Estimates, from a fitted model

Room-temperature ML-estimated E_g of Ag2Ga2GeS6: 2.87 electron volts
Room-temperature ML-estimated hardness H of Ti0.94Ta0.06C: 13.2 GPa